ML-r2SCAN predicts that La2In3AuGe4 in P-4m2 has an E$_{form}$ (SOC) of -0.43 eV per atom.

ML-r2SCAN predicts that ScRhPd2 in P4/mmm has a lowest unscreened intraband plasma energy over electric-field directions of 4.94 eV.

ML-r2SCAN predicts that tetragonal Cu$_{5}$Ge$_{4}$PtAu$_{9}$ in I4/mmm has a transverse elastic wave velocity v$_{t}$ of 1.27 km/s.

ML-r2SCAN gives tetragonal Zr$_{2}$Pt$_{2}$CoBi in I-42d a highest figure of merit for piezoelectric energy harvesting of 0.42 GPa.

ML-r2SCAN gives TmNi3Mg2 in P6/mmm an A^U of 0.140.

ML-r²SCAN+U and HSE06 gives monoclinic Al$_{6}$WO$_{11}$ in Cm a maximum IR mode intensity of 1794 km/mol.

ML-r2SCAN predicts that Cl3Bi2In in Cmcm has an atomic volume of 34.1 Å³ per atom.

ML-r2SCAN gives orthorhombic Zr$_{3}$PAu in Cmcm an absorption cross section per particle volume (C$_{abs}$/V) for a small sphere immersed in water, 400 to 700 nm of 17.1 μm²/μm³.

ML-r2SCAN gives orthorhombic Sr$_{4}$Be$_{2}$Al$_{4}$CuAu in Cmcm a B/G ratio of 1.67.

ML-r2SCAN gives HgCdSi2As4 in Pc an A^U of 0.33.

ML-r2SCAN predicts that YZn2AlGe in P4/nmm has an ε$_{2}$^inter(1 eV) of 32.5.

ML-HSE06+SOC predicts that the interface of Mg$_{0.5}$Hg$_{0.5}$S with Ga$_{0.125}$In$_{0.875}$P grown on Al$_{0.875}$Ga$_{0.125}$Sb(001) has a predicted bandgap of In$_{0.875}$Ga$_{0.125}$P of 0.71 eV.

ML-r²SCAN shifted to the HSE06 gap gives orthorhombic MgInCrTe$_{4}$ in Imma a 589 nm absorption coefficient due to k-conserving transitions of 17.7 per μm.

ML-r²SCAN+rVV10 gives trigonal Li$_{3}$In$_{11}$AsNO$_{2}$ in P-3m1 an atomic volume of 20.6 Å³ per atom.

ML-r2SCAN gives Ba1 O7 Pt1 Rb2 in P2₁ a minimum lattice thermal conductivity of 0.588 W m⁻¹ K⁻¹.

ML-r²SCAN+rVV10 gives tetragonal Li$_{2}$BeGeTe$_{4}$ in I-4 an isochoric specific heat capacity (298 K) of 0.294 kJ/(kg K).